Properties predicted by machine learning for possibly hypothetical materials (not first-principles results):

- interface between amorphous Nd<sub>0.6</sub>Zr<sub>0.4</sub>O<sub>1.7</sub> and SiGe<sub>3</sub>: ML-r²SCAN with hybrid band edges (remark: a learned potential made the glass; this method failed a lab check; 4f levels left out) ΔE<sub>c</sub> (Nd<sub>0.6</sub>Zr<sub>0.4</sub>O<sub>1.7</sub> minus SiGe<sub>3</sub>) 2.32 eV
- Cu<sub>8</sub>PdSc<sub>3</sub> [P3m1]: ML-r²SCAN, quasi-harmonic to first order r²SCAN orientation-averaged coefficient of linear thermal expansion at room temperature 13.6 ×10⁻⁶ K⁻¹
- gallium-germanium-tellurium glass (12 at.% Ga, 22 at.% Ge and 66 at.% Te): ML-r²SCAN+D3 (remark: a learned potential made the glass) ΔE<sub>f</sub> -0.04 eV atom⁻¹
- LaSb3S6 [P63/m]: ML-DFT (r2SCAN) G 13.7 GPa
- Ge<sub>2</sub>HfLi<sub>2</sub>Sb<sub>2</sub>Se<sub>9</sub> [R3m], Se-site B (BSe): ML-hybrid DFT (HSE06) (remark: further charges may be stable) trap level E<sub>t</sub> − E<sub>v</sub> (+/0) 0.26 eV
- Al<sub>2</sub>NbTi [P4/mmm]: ML-DFT (r2SCAN) compression modulus 134 GPa
- Br<sub>6</sub>CsNaZn<sub>2</sub> [P1]: ML-r²SCAN+rVV10 estimated bandgap 4.08 eV
- AlHRh<sub>3</sub> [Pm-3m]: ML-DFT (r2SCAN) compression modulus 237 GPa